At the ML-r²SCAN level, NbRbO₂F₂ (#11) shows an effective mass of holes of 4.1 m_0. At the ML-r²SCAN level, PaLi₄Se₄ (#12) shows an effective mass of holes of 22.7 m_0.